# ML estimates for known or invented materials (not simulated directly)

Calculations on titanium diffusing interstitially in TiSiO4 in I-4m2 (ion charge: 4, path: the easiest) with ML-HSE06 on a learned potential's paths yield an E_m of 1.94 eV. With ML-r2SCAN on a learned potential's paths, we obtain for strontium vacancy hopping in SrZn4Si3 in P4/mmm (path: the easiest) an E_m of 2.47 eV. Calculations on Mg migration by the interstitial mechanism in Mg3MoN4 in P-6m2 (charge: 3, path: the easiest) with ML-r2SCAN on a learned potential's paths yield an E_m of 0.59 eV. Calculations on O migration by the vacancy mechanism in SnSb2O6 in C2/c (charge: -2, path: the easiest) with ML-r2SCAN on a learned potential's paths yield an E_m of 0.77 eV. Calculations on cesium diffusing interstitially in Cs2NaGaP2 in Ibam (ion charge: 3, path: the easiest) with ML-HSE06 on a learned potential's paths yield an E_m of 0.16 eV. With ML-r2SCAN on a learned potential's paths, we obtain for nitrogen vacancy hopping in Ti3NbGa2CN in Amm2 (path: the easiest) an E_m of 3.55 eV. With ML-r2SCAN on a learned potential's paths, we obtain for vanadium vacancy hopping in V2Ni7GaP3 in I-4m2 (path: the easiest) an E_m of 2.21 eV. With ML-HSE06 on a learned potential's paths, we obtain for magnesium vacancy hopping in CaMg(SO4)2 in P-3m1 (ion charge: 2, path: the easiest) an E_m of 1.84 eV.